Estimated by a model fitted to DFT

{"compound": "ZrO2", "space_group": "P4_2/nmc", "system": "V_O-mediated Se_O diffusion, tetragonal, charge state 0", "method": "ML-predicted r2SCAN", "migration barrier [eV]": 2.91}